At the ML-r2SCAN shifted to the HSE06 gap level, LaGe3N5 in P21/c shows a birefringence at long wavelengths of 0.041. At the ML-r2SCAN shifted to the HSE06 gap level, Ca3GeO5 in Cm shows a birefringence at long wavelengths of 0.0150. According to ML-r2SCAN+U shifted to the HSE06 gap, Li2CrV(PO4)2(OH)2 in P-1 has a birefringence at long wavelengths of 0.058. At the ML-r2SCAN+U shifted to the HSE06 gap level, C5H6MnN2O6 in P21/c shows a birefringence at long wavelengths of 0.232. According to ML-r2SCAN+U+rVV10 shifted to the HSE06 gap, GaTlCl4 in P21/m has a birefringence at long wavelengths of 0.040. At the ML-r2SCAN+rVV10 shifted to the HSE06 gap level, AuK3I2 in Immm shows a birefringence at long wavelengths of 0.0210. At the ML-r2SCAN+rVV10 shifted to the HSE06 gap level, YNa3I6 in C2 shows a birefringence at long wavelengths of 0.0097. At the ML-r2SCAN shifted to the HSE06 gap level, CrNaCsO4 in P21/c shows a birefringence at long wavelengths of 0.0117. According to ML-r2SCAN+U shifted to the HSE06 gap, Ge2FeSnO6 in P-421m has a birefringence at long wavelengths of 0.0251. At the ML-r2SCAN+rVV10 shifted to the HSE06 gap level, C7H6N2O5 in Cc shows a birefringence at long wavelengths of 0.31. According to ML-r2SCAN shifted to the HSE06 gap+SOC, Bi2Zn2NaKCl12 in Cc has a birefringence at long wavelengths of 0.0262. According to ML-r2SCAN+rVV10 shifted to the HSE06 gap, Ba4SiP4 in P42/nmc has a birefringence at long wavelengths of 0.051. According to ML-r2SCAN shifted to the HSE06 gap, Fe2GaBiSe6 in P21/m has a birefringence at long wavelengths of 0.39. At the ML-r2SCAN+rVV10 shifted to the HSE06 gap level, LaHfO6As in P21/c shows a birefringence at long wavelengths of 0.055. At the ML-r2SCAN shifted to the HSE06 gap+SOC level, C12H10O12Sr3 in C2/c shows a birefringence at long wavelengths of 0.139. According to ML-r2SCAN+U shifted to the HSE06 gap, SrFe(CO3)F2 in P63 has a birefringence at long wavelengths of 0.101. At the ML-r2SCAN shifted to the HSE06 gap level, Ir2Cu3In5Ce10O40 in Pmna shows a birefringence at long wavelengths of 0.258. According to ML-r2SCAN shifted to the HSE06 gap, NaTlPu2O8 in P-1 has a birefringence at long wavelengths of 0.29. According to ML-r2SCAN shifted to the HSE06 gap, Ga2NbK3O4F6 in Fmm2 has a birefringence at long wavelengths of 0.104. According to ML-r2SCAN+rVV10 shifted to the HSE06 gap, UY3O4Br4 in Amm2 has a birefringence at long wavelengths of 0.101. At the ML-r2SCAN shifted to the HSE06 gap level, LaO2H in P21/m shows a birefringence at long wavelengths of 0.034. At the ML-r2SCAN shifted to the HSE06 gap level, ScVSn2O6 in Pm shows a birefringence at long wavelengths of 0.126. At the ML-r2SCAN shifted to the HSE06 gap level, LiNaCO3 in P-6 shows a birefringence at long wavelengths of 0.153. At the ML-r2SCAN shifted to the HSE06 gap level, HfAg2Si2O7 in P-1 shows a birefringence at long wavelengths of 0.035. According to ML-r2SCAN shifted to the HSE06 gap, AuTaAs2O8 in C2/m has a birefringence at long wavelengths of 0.067. At the ML-r2SCAN+rVV10 shifted to the HSE06 gap level, SnK2SSe2 in C2/m shows a birefringence at long wavelengths of 0.180. According to ML-r2SCAN+rVV10 shifted to the HSE06 gap, Al2NaKBr2Cl6 in P2/c has a birefringence at long wavelengths of 0.0171. According to ML-r2SCAN shifted to the HSE06 gap, Ti4Ca2O9F2 in Pmn21 has a birefringence at long wavelengths of 0.099. At the ML-r2SCAN shifted to the HSE06 gap level, K2MgSiO4 in Pca21 shows a birefringence at long wavelengths of 0.0038. According to ML-r2SCAN shifted to the HSE06 gap, Al2CaAs2 in P2/m has a birefringence at long wavelengths of 0.101. According to ML-r2SCAN shifted to the HSE06 gap, HfKCs2OF5 in I4mm has a birefringence at long wavelengths of 0.058. At the ML-r2SCAN+rVV10 shifted to the HSE06 gap level, Sc2AgNaO4 in P-3m1 shows a birefringence at long wavelengths of 0.109.